Calculated results with some random noise added

Compound & Symmetry & Case & Theory & Remark & Result \\
\hline
monoclinic HfO2 & P21/c & vacancy of Hf next to a vacancy of O & approximate HSE & the host may rearrange around v_Hf–v_O(0) & charge-state transition level (0/-2) referenced to the VBM 1.32 eV \\
Si2N2O & Cmc21 & O on N's site next to O on N's site & approximate HSE & the host may rearrange around O_N–O_N(-1) & charge-state transition level (-1/-2) under the CBM 1.33 eV \\